crystal	symmetry	method	remark	result
NaTaO3/SrHf0.5Sn0.5O3 on KTaO3(001)	-	an ML model of a dielectric-dependent hybrid+SOC	this method failed a lab check	conduction-band edge of the second layer above that of the first layer 2.36 eV
Cu2SnO5	P63/mmc	ML-HSE	-	predicted electronic band gap 1.53 eV
Bi₂S₄Zn	C2/m, No. 12	ML-HSE	-	optical permittivity ε_opt 9.3
AgAu₃Cu₆Ga₂	Pmmn, No. 59	ML-r²SCAN	-	formation energy per atom -0.06 eV/atom